Surrogate-model predictions

I41/amd YPO4(110) on 4H SiC(10-10)
functional: ML-r²SCAN+rVV10
interface separation energy: 1.21 J m⁻²

PdCu3(110) [Pm-3m] with a protactinium nitride (111) [Fm-3m] overlayer
functional: ML-r²SCAN+rVV10
interface separation energy: 3.81 J m⁻²

beryllium selenide (110) [F-43m] with a TbHg(100) [Pm-3m] overlayer
functional: ML-r²SCAN+rVV10
remark: this method failed a lab check: work of separation
interface separation energy: 1.56 J m⁻²

zinc cyanamide (110) [I-42d] with a tantalum phosphide (103) [I41md] overlayer
functional: ML-r²SCAN+rVV10
remark: this method failed a lab check: work of separation
interface separation energy: 0.63 J m⁻²